The (0 1 0) surface of SnTi3O8 (C2/c, No. 15) was studied in an ML model of the study of adsorption in HSE06 (starting from r2SCAN's structures), where its HSE06 adsorption energy of H2O equals -0.98 eV.

Within ML-DFT-r2SCAN, the (0 1 0) surface of AlGa3Ni5Pt3W2 (P1, No. 1) is found to have a r2SCAN-calculated adsorption energy E_ads for OOH of 3.00 eV.

The (0 1 1) surface of ErNi5B2 (Immm, No. 71) was studied in an ML model of the study of adsorption in HSE06+D4 (starting from r2SCAN's structures), where its E_ads(F) from HSE06+D4 equals -2.14 eV.

The (10-10) surface of Ti16In8TeN7 (P6_3/mmc, No. 194) was studied in an ML model of the study of adsorption in HSE06 (starting from r2SCAN's structures), where its ΔE_H* (HSE06) equals -0.66 eV.